| compound | symmetry | theory | electrical resistivity times electron MFP [×10⁻¹⁶ Ω m²] |
|---|---|---|---|
| Zr₃PtGa₃ | C2/m, #12 | ML-r2SCAN meta-GGA | 23.9 |